The numbers that follow are not calculations or measurements: all are machine-learned estimates of what the specified method would give. Some random noise has been added.

Here the attachment energy (one extra neutral interstitial joining a neutral cluster, positive if bound) for Ag at an interstitial site attached to the Ga2V cluster in diamond-cubic Ge is given by ML-predicted hybrid DFT (HSE06) as 3.39 eV.
With exchange and correlation described by ML-predicted hybrid DFT (HSE06), the sequential binding energy (energy with which the preformed neutral cluster holds one further neutral interstitial) for diamond-cubic Ge (Fd-3m) containing a single C interstitial attached to a vacancy decorated with four Te on adjacent substitutional sites is 1.0 eV.
Using ML-predicted hybrid DFT (HSE06), we find that the trap binding energy (last interstitial only, all species neutral, positive if trapped) for a vacancy whose nearest neighbours include four Bi in diamond-cubic germanium after capturing the Ni_i defect is 0.8 eV.
This section concerns a defect pair of a Pt interstitial and Y replacing Ge (Pt_i–Y_Ge) in zinc-blende SiGe (an ordered alloy), whose pair binding energy (neutral pair from neutral constituents, isolated defects minus complex) in ML-predicted hybrid DFT (HSE06) is about 3.51 eV.
With ML-predicted hybrid DFT (HSE06), the interstitial trapping energy for silicon-I containing the Au interstitial attached to a vacant site bordered by one S in substitutional positions (remark: all defects neutral) is 5.3 eV.
For Li on Ge's site next to interstitial Nb in diamond-cubic Ge (Fd-3m), ML-predicted hybrid DFT (HSE06) gives the binding energy (positive if they attract) (between neutral defects) as 2.4 eV.
Here the binding energy (positive if they attract) (between neutral defects) for a defect pair of Fe at the Si position and As at the Ge position in zinc-blende SiGe (chemically ordered alloy) is given by ML-predicted hybrid DFT (HSE06) as about 1.4 eV.
